C15H11N3O3 in Cc / ML-r2SCAN+rVV10 / conduction-band effective mass 8.2 mₑ
ordered NiHg0.5Zn0.5Se0.125S1.875 in Cm / ML-r2SCANh / formation energy per atom -0.54 eV/atom
Pt(001)/rutile-structured RuO2(110) / ML-r2SCAN+rVV10 (remark: this method failed a lab check) / work of separation (WoS) 2.05 J/m2
Hf2TiC3 in P-3m1 / ML-r²SCAN / formation energy per atom -1.01 eV/atom
amorphous Se35S25Ge24Sb16 / ML-HSE06 (remark: a learned potential made the glass) / predicted energy gap excluding band tails 2.27 eV
(011)-oriented SmLu3Zn2O6 surface in Ima2 / ML-r2SCAN+rVV10 / WF 3.30 eV
ordered Ga0.5Al0.5S in R3m / ML-r2SCAN+rVV10 / conduction-band effective mass 0.57 mₑ
W2AlC in P63/mmc / ML-r²SCAN / average linear thermal expansion coefficient at room temperature 6.6 ppm/K
Pd7InSb2 in I4/mmm / ML-r²SCAN / predicted energy band gap 0.00 eV
Ba12Ru3WO28 in P-1, for T = 300 K / ML-r²SCAN / phonon thermal conductivity of the isotopically pure crystal 1.11 W m⁻¹ K⁻¹
(11-20)-oriented CSb7 surface in R3m / an ML model of the study of adsorption in HSE06 (starting from r2SCAN's structures) / DFT-HSE06 adsorption energy of atomic hydrogen -0.25 eV
Rb2CrF6 in Fm-3m / ML-r2SCAN+U and HSE06 / εs 4.92
silver, dilute Bi solute / ML-r²SCAN / solution energy relative to the elemental solute 0.58 eV
ordered Ca3Ag2Te1.5Se4.5 in Cc / ML-r2SCAN+rVV10 / isotropic average of the lattice thermal conductivity tensor at room temperature without isotopic disorder (phonon Boltzmann equation, r2SCAN meta-GGA) 0.57 W m⁻¹ K⁻¹
AgGe2O2(AsO4) in Cmm2 / ML-r²SCAN / formation energy per atom -1.37 eV/atom
cubic CdTe(111)A/rhombohedral AlF3(11-20) heterojunction, fit 2 / ML-r2SCAN+rVV10 with HSE06 band edges / valence band offset of CdTe with respect to AlF3 7.04 eV